Surrogate-model predictions

{"formula": "NbAu2(10-11) with a ThSe(100) overlayer", "xc": "ML-r2SCAN+rVV10", "work of separation (WoS) [J/m^2]": 2.3}
{"formula": "AcCl3(10-10) with an YAg(111) overlayer", "xc": "ML-r2SCAN+rVV10", "remark": "this method failed a lab check: work of separation", "work of separation (WoS) [J/m^2]": 0.6}
{"formula": "Na(110) on Nb2O5(100)", "xc": "ML-r2SCAN+rVV10", "remark": "this method failed a lab check: a work of adhesion's change between two substrates", "interfacial cleavage energy [J/m^2]": 1.4}
{"formula": "NbSi2(10-10) with a TaNi2(001) overlayer", "xc": "ML-r2SCAN+rVV10", "work of separation (WoS) [J/m^2]": 4.6}
{"formula": "P63/mmc PtSb(10-10) on Cmcm KCuO2(010)", "xc": "ML-r2SCAN+rVV10", "remark": "this method failed a lab check: work of separation", "work of separation (WoS) [J/m^2]": 0.4}
{"formula": "Cmcm CaAg(111) on R-3m RbSmO2(0001)", "xc": "ML-r2SCAN+rVV10", "remark": "this method failed a lab check: work of separation", "work of separation (WoS) [J/m^2]": 0.3}
{"formula": "ScPt(110) with a Ti3O(10-10) overlayer", "xc": "ML-r2SCAN+rVV10", "work of separation (WoS) [J/m^2]": 2.9}
{"formula": "Sr(001) on B-terminated VB2(0001)", "xc": "ML-r2SCAN+rVV10", "remark": "this method has passed no lab check, and failed one on pairs that react", "interfacial cleavage energy [J/m^2]": 2.6}
{"formula": "BAs(110) with a Zr5Al3C(10-10) overlayer", "xc": "ML-r2SCAN+rVV10", "remark": "this method failed a lab check: work of separation", "work of separation (WoS) [J/m^2]": 3.1}
{"formula": "cubic TaN(100) with an YSi(001) overlayer", "xc": "ML-r2SCAN+rVV10", "work of separation (WoS) [J/m^2]": 1.7}
{"formula": "Pm-3m UO3(110) on I-42d CuGaTe2(110)", "xc": "ML-r2SCAN+rVV10", "work of separation (WoS) [J/m^2]": 0.9}
{"formula": "MgPSe3(0001) with an Au(111) overlayer", "xc": "ML-r2SCAN+rVV10", "remark": "this method failed a lab check: work of separation", "work of separation (WoS) [J/m^2]": 0.5}